Output of a DFT surrogate for real and hypothetical materials:

[ML-DFT-r2SCAN] monoclinic calcium iridium phosphide Ca₄Ir₈P₇ (P2₁/m, #11), (101̄)-oriented surface: surface energy = 1.20 J/m2